Rough figures, taken from calculations and perturbed at random.

The approximate HSE06 number for the (3-/2-) triple acceptor level above the valence band of Ti(Hf)-C(O) in m-hafnium dioxide (remark: some electrons of C_O–Ti_Hf(-3) may be the host's own) is about 5.1 eV.
Approximate r2SCAN migration barrier for 3D percolation for Zr interstitial migration in fluorite-type calcium difluoride (Fm-3m, cubic, doubly positive, unpaired electrons: 2) (remark: r2SCAN's barrier changed by -0.58 eV from the smaller supercell to the larger, so it may not be converged in the cell's size; The lowest form's or the saddle's largest moves, in the smaller cell and then in HSE06, add up to over 0.8 Å, so HSE06's value is less sure): 3.2 eV.
Entry for In substituting for Ge in the film of an amorphous Ti0.33(Si,Ge)0.67 contact on Si0.5Ge0.5 (site 1, 1 Ti and 4 Ge neighbors, sample 2): approximate r2SCAN (VASP, relaxed) n-SBH change = about -0.18 eV.
In this work, the lowest energy found at a separation of 5.55 Å relative to the nearest-neighbor pair (charge state 0) for v(Ge)-Sn(Ge) in zinc-blende Si0.5Ge0.5 (F-43m, cubic, an ordered alloy) (remark: Sn_Ge–v_Ge(0) can rearrange into a lower defect) at the approximate r2SCAN level is 0.3 eV.
Result for Ta(Sn)-N(O) in tetragonal rutile tin(IV) oxide, approximate r2SCAN level, (0/+) donor level above the valence band: about 1.04 eV.
For interstitial Cu at the In0.5Al0.5As/InP(001) interface (1.43×10¹⁴ per cm²), the segregation energy E_seg from the In0.5Al0.5As interior at the approximate HSE06 level of theory is about -0.06 eV.
The approximate HSE06 data give the binding energy for Fermi energy at the conduction band edge (> 0 is attractive) for v(Zr)-Hf(Zr) in baddeleyite (zirconium oxide) (remark: Hf_Zr–v_Zr can rearrange into a lower defect; v_Zr can rearrange into a lower defect) as about 0.2 eV.
[approximate r2SCAN] The diffusion barrier in the (2 0 -1) plane (upper limit) for He migration by the interstitial mechanism in Ga2O3 (C2/m, β-phase, charge 0) is 1.63 eV.
